Machine-learning estimates, not calculations

[ML-estimated r2SCAN] Cu2O (Pn-3m), Ge migration by the interstitial mechanism, cuprite, charge +4: migration barrier = 0.93 eV
[surrogate HSE06] S1 Zn1 (F-43m), S-vacancy-assisted migration of S-site As, zinc-blende, +1 charge state: migration barrier = 1.93 eV
[estimated r2SCAN] Si2N2O (Cmc21), Zr migration by the interstitial mechanism, orthorhombic, charge +4: migration barrier = 1.49 eV
[ML-estimated r2SCAN] O4 Si1 Zr1 (I4_1/amd), C interstitial migration, zircon-type, +4 charge state: migration barrier = 1.84 eV
[ML-estimated r2SCAN] N1 Ti1 (Fm-3m), Ti-vacancy-assisted migration of Ti-site S, rock-salt: migration barrier = 3.81 eV
[ML-predicted r2SCAN] Si (Fd-3m), Si-vacancy-assisted migration of Si-site Sb, diamond-cubic, +2 charge state: migration barrier = 1.53 eV
[ML-r2SCAN] Ag (Fm-3m), Ag-vacancy-assisted migration of Ag-site vanadium, fcc: migration barrier = 0.59 eV
[ML-estimated r2SCAN] N4 Si3 (P6_3/m), C interstitial migration, β-phase, -2 charge state: migration barrier = 1.1 eV